Every entry in this file is a machine-learned estimate of what the listed functional would return, not a calculated or measured result. Some random noise has been added.

Within the ML-estimated HSE06 approximation, the neutral complex binding energy for the 1NN complex of one Co atom in an interstitial position with an interstitial Ni atom in SiC (P63mc) takes the value about 1.7 eV.
For a single Bi3V defect in germanium with interstitial Ti attached, the ML-estimated HSE06 capture energy (drop in energy on adding one neutral interstitial to the neutral cluster) is 1.3 eV.
Our ML-estimated r2SCAN estimate of the relaxed separation work for the Mg(0001)-on-bixbyite-type Sc2O3(110) interface carrying 13.2 atoms/nm² of Ti (remark: not checked against measurements) is 2.2 J/m².
Note that the ML-estimated HSE06 pair binding energy for the nearest-neighbour configuration of an interstitial Co atom and a single C interstitial in Ge (remark: all defects neutral) is 1.8 eV.
What does ML-estimated HSE06 give for the binding energy (separated minus paired, all defects neutral) of Ga on the Si sublattice and a single Y atom replacing Si in adjacent positions in the SiGe, ordered as zinc blende (the real alloy is random) lattice? 0.6 eV.
Evaluating the complex binding energy (sum of the two neutral formation energies minus that of the neutral pair) for Fe occupying one Si site immediately neighbouring the B interstitial in Si3N4 with ML-estimated HSE06 gives 6.4 eV.
ML-estimated r2SCAN segregation energy (final minus initial energy as the dopant leaves the semiconductor interior for the best interface site) for the O_i defect sitting between the Y3Si5 (AlB2 type with ordered vacancies) film and the SiGe(110) surface (remark: an idealized interface): about -1.25 eV.
The ML-estimated r2SCAN data give the segregation energy (best interface site versus semiconductor bulk, negative values favour pile-up) for the amorphous Ta0.7La0.3O2.2/Si(001) heterointerface hosting one P atom in place of a host Si atom (remark: an idealized interface; a learned potential made the glass) as about -0.2 eV.
For a single C interstitial immediately neighbouring interstitial Ru in GeO2 (P3121), ML-estimated HSE06 gives the neutral-state binding energy as 3.8 eV.
In ML-estimated r2SCAN, the dopant segregation energy associated with the TiSi/SiGe(001) heterointerface hosting interstitial Cu (remark: an idealized interface) is -2.26 eV.
Going by ML-estimated HSE06, the neutral-pair binding energy (positive when the pair is more stable than its separate neutral parts) for Al substituting for Si and the La-on-Si substitution on neighbouring sites in silicon should be about 1.2 eV.
Property: pairwise binding energy; system: the nearest-neighbour pair of interstitial Zn and Pd at an interstitial site in Ge (Fd-3m) (remark: all defects neutral); ML-estimated HSE06 value: 1.2 eV.
For a defect pair in HfSiO4 with the Au_Hf substitutional defect next to P substituting for Hf, the binding energy (cost of moving the two defects far apart, all species neutral) expected from ML-estimated HSE06 is 4.9 eV.
For the pairing energy (isolated neutral defects minus neutral pair, positive if bound) of the nearest-neighbour configuration of the C_As substitutional defect and a single Mo interstitial in BAs (F-43m), ML-estimated HSE06 yields 2.41 eV.
ML-estimated HSE06 | the complex formed when interstitial Au joins a dopant-vacancy complex of composition SiV in germanium | capture energy (drop in energy on adding one neutral interstitial to the neutral cluster) | 5.0 eV
The ML-estimated r2SCAN+rVV10 relaxed interfacial work of separation for C-ended WC(0001) (tungsten carbide structure) covered first with 3.9e14 atoms/cm² of O and then with Zn(0001) (remark: this method has passed no lab check, and failed one on pairs that react) is about 2.6 J/m².
Checked the ML-estimated HSE06 capture energy (drop in energy on adding one neutral interstitial to the neutral cluster) for one Hf atom in an interstitial position attached to a dopant-vacancy complex of composition Sn3V in Si and got 1.93 eV.
For a defect pair in Si with a substitutional As atom next to Nb occupying one Si site (remark: all defects neutral), the ML-estimated HSE06 defect-pair binding energy is 1.03 eV.
